ML-r²SCAN+rVV10 with HSE06 band edges gives anti-ThCr2Si2-type La2BiO2 (101) on scheelite-type hafnium germanate (001) (remark: this method failed a lab check) an n-SBH of 1.18 eV. ML-r²SCAN with HSE06 band edges predicts that zinc telluride (001) contacted by ZrMo2 (remark: this method failed a lab check) has an n-SBH of 1.20 eV. ML-DFT-r2SCAN gives Sr3PtCu (P2_1/m, monoclinic) a bulk modulus of 28.1 GPa. ML-r²SCAN+rVV10 gives the interface between sodium (110) and yttrium orthoaluminate (100) (remark: this method failed a lab check) a work of separation of 0.72 J m-2. ML-DFT-r2SCAN predicts that ThMg34B70 (P6/m, hexagonal) has a bulk modulus of 147 GPa. ML-r²SCAN+rVV10 predicts that Ba3Sr2Nb5P5 (P-42m, tetragonal) has a G of 20.3 GPa. ML-HSE06+SOC predicts that In0.5Ga0.5As/In0.3125Al0.6875As on GaAs(110) (remark: this method failed a lab check) has a conduction-band edge of In0.3125Al0.6875As above that of In0.5Ga0.5As of 0.41 eV. an ML model of the study of adsorption in HSE06 (starting from r²SCAN's structures) predicts that a (111) slab of Mn3Ga (Fm-3m, cubic) has an energy of sulfur adsorption with the Heyd–Scuseria–Ernzerhof (HSE06) functional of -2.38 eV.